According to ML-r²SCAN+rVV10, B1 LiF(100) on a hexagonal InGaO<sub>3</sub>(11-20) substrate has an interface dipole potential step ΔV of -0.69 eV. According to ML-r²SCAN+rVV10, cubic CuCl(110) on a hexagonal BeO(10-10) substrate has an interface dipole potential step ΔV of 0.34 eV. According to ML-r²SCAN+rVV10, Pn-3m Cu2O(110) on F-43m GaAs(110) has an interface dipole potential step ΔV of -0.38 eV. At the ML-r²SCAN+rVV10 level, tetragonal BaTiO<sub>3</sub>(100) on a rhombohedral Sr<sub>2</sub>NBr(0001) substrate shows an interface dipole potential step ΔV of 0.90 eV. At the ML-r²SCAN+rVV10 level, tetragonal TiAl(101) on a hexagonal MoSe<sub>2</sub>(0001) substrate shows an interface dipole potential step ΔV of -0.09 eV. According to ML-r²SCAN+rVV10, hexagonal CaAgP(10-10) on a tetragonal CuAlS<sub>2</sub>(101) substrate has an interface dipole potential step ΔV of -1.44 eV. According to ML-r²SCAN+rVV10, Pnma Ni2Si(001) on R-3m RbHoSe2(0001) has an interface dipole potential step ΔV of 3.06 eV. At the ML-r²SCAN+rVV10 level, CrSi2-type NbGe<sub>2</sub>(10-10) on a tetragonal BaHI(001) substrate shows an interface dipole potential step ΔV of 0.10 eV. At the ML-r²SCAN+rVV10 level, orthorhombic PdF<sub>4</sub>(100) on a HfO<sub>2</sub>(011) [Pbca] substrate shows an interface dipole potential step ΔV of 3.04 eV. At the ML-r²SCAN+rVV10 level, TiO<sub>2</sub>(101) [I4<sub>1</sub>/amd] on an orthorhombic perovskite GdGaO<sub>3</sub>(100) substrate shows an interface dipole potential step ΔV of 1.08 eV. At the ML-r²SCAN+rVV10 level, body-centered cubic Nb(110) on a rhombohedral Bi<sub>2</sub>Te<sub>3</sub>(0001) substrate shows an interface dipole potential step ΔV of 0.11 eV. According to ML-r²SCAN+rVV10, cubic NbN(100) on a hexagonal WSe<sub>2</sub>(0001) substrate has an interface dipole potential step ΔV of -0.84 eV. At the ML-r²SCAN+rVV10 level, Cmcm BaZnOS(110) on P42/mnm MnF2(100) shows an interface dipole potential step ΔV of -1.04 eV. At the ML-r²SCAN+rVV10 level, cubic ScPd<sub>3</sub>(100) on a tetragonal SrAu<sub>2</sub>O<sub>4</sub>(112) substrate shows an interface dipole potential step ΔV of -1.22 eV. At the ML-r²SCAN+rVV10 level, Pnma PtSi(011) on Pm-3m BaSnO3(110), fit 2 shows an interface dipole potential step ΔV of 0.40 eV. At the ML-r²SCAN+rVV10 level, face-centered cubic Pd(111) on a trigonal BeF<sub>2</sub>(10-10) substrate shows an interface dipole potential step ΔV of -0.56 eV. At the ML-r²SCAN+rVV10 level, cubic LiBr(110) on a tetragonal Cu<sub>2</sub>CdSnS<sub>4</sub>(001) substrate shows an interface dipole potential step ΔV of -0.20 eV. According to ML-r²SCAN+rVV10, zinc-blende AgI(110) on a monoclinic Sc<sub>2</sub>Si<sub>2</sub>O<sub>7</sub>(110) substrate has an interface dipole potential step ΔV of 0.29 eV. At the ML-r²SCAN+rVV10 level, tetragonal WO<sub>3</sub>(001) on a cubic CaS(100) substrate shows an interface dipole potential step ΔV of 1.31 eV. According to ML-r²SCAN+rVV10, Cmcm NiB(010) on Fm-3m KBr(110) has an interface dipole potential step ΔV of 1.50 eV. At the ML-r²SCAN+rVV10 level, P2/c ZnWO4(110) on P63mc CdSe(11-20) shows an interface dipole potential step ΔV of 0.59 eV. According to ML-r²SCAN+rVV10, P63mc CdS(11-20) on R-3m Ca2AsI(10-14) has an interface dipole potential step ΔV of 1.17 eV. According to ML-r²SCAN+rVV10, I41/amd Sn(110) on F-43m GaAs(111)A, fit 3 has an interface dipole potential step ΔV of 0.02 eV. According to ML-r²SCAN+rVV10, cubic ScS(100) on a tetragonal ScVO<sub>4</sub>(110) substrate has an interface dipole potential step ΔV of -2.27 eV. At the ML-r²SCAN+rVV10 level, scheelite-type CaZnF<sub>4</sub>(112) on a cubic AlAs(110) substrate shows an interface dipole potential step ΔV of -0.89 eV. At the ML-r²SCAN+rVV10 level, cubic AgCl(100) on a cubic ZrO<sub>2</sub>(110) substrate shows an interface dipole potential step ΔV of 1.01 eV. At the ML-r²SCAN+rVV10 level, orthorhombic MgSiN<sub>2</sub>(100) on a cubic ScN(100) substrate shows an interface dipole potential step ΔV of 0.86 eV. At the ML-r²SCAN+rVV10 level, trigonal Se(10-10) on an orthorhombic Ag<sub>2</sub>SO<sub>4</sub>(001) substrate shows an interface dipole potential step ΔV of -0.86 eV. At the ML-r²SCAN+rVV10 level, monoclinic SrGa<sub>4</sub>O<sub>7</sub>(100) on a hexagonal Sr<sub>3</sub>GaN<sub>3</sub>(0001) substrate shows an interface dipole potential step ΔV of 1.97 eV. At the ML-r²SCAN+rVV10 level, hexagonal Ru<sub>7</sub>B<sub>3</sub>(0001) on a rhombohedral Th<sub>3</sub>N<sub>4</sub>(0001) substrate, fit 2 shows an interface dipole potential step ΔV of 1.28 eV. According to ML-r²SCAN+rVV10, P63/mmc Zn(0001) on P-3m1 MgCl2(0001) has an interface dipole potential step ΔV of 0.34 eV. At the ML-r²SCAN+rVV10 level, monoclinic ZrSe<sub>3</sub>(001) on a cubic BaS(100) substrate, fit 2 shows an interface dipole potential step ΔV of 0.61 eV.